crystal & symmetry & case & theory & diffusion barrier [eV] \\
\hline
BaAl6Ga6O19 & P63/mmc & O migration by the vacancy mechanism, charge: -2, path: the easiest & ML-r2SCAN on a learned potential's paths & 1.37 \\
plutonium thorium zirconium oxide PuTh$_3$ZrO$_{10}$ & I$\bar{4}$2m & migration of the oxygen vacancy, ion charge: -2, path: the easiest & ML-r2SCAN on a learned potential's paths & 0.46 \\
P & Fd$\bar{3}$m & diffusion of interstitial phosphorus, path: the easiest & ML-r2SCAN on a learned potential's paths & 0.31 \\
SrPdBC & P4/nmm & diffusion of interstitial strontium, path: the easiest & ML-r2SCAN on a learned potential's paths & 0.72 \\